These calculated values have been blurred a little, so none is exact

approximate hybrid DFT (HSE06) gives a defect pair of Lu on the Hf site and a Li interstitial defect in monoclinic HfO2 a binding energy E_b (Lu_Hf^{×} + Li_i^{•} ⇌ (Lu_Hf–Li_i)^{•}, positive if bound) of -0.11 eV.